Estimated by a model fitted to DFT

Formula & Space group & System & Functional & Migration barrier [eV] \\
\hline
monoclinic zirconia & P2$_1$/c, No. 14 & beryllium–vacancy pair moving on the zirconium sublattice, monoclinic, q = -6 & ML-predicted r2SCAN & 1.86 \\
SiC & F-43m & Ta migration by the vacancy mechanism, 3C, on C's site, paired with a vacancy of C, charge -2 & surrogate r2SCAN & 4.64 \\
HfO2 & Pca21 & C migration by the interstitial mechanism, polar orthorhombic, charge 0 & ML-r2SCAN & 1.43 \\
tetragonal titanium dioxide & P4$_2$/mnm, No. 136 & iron–vacancy pair moving on the titanium sublattice, rutile, q = 0 & surrogate r2SCAN & 1.97 \\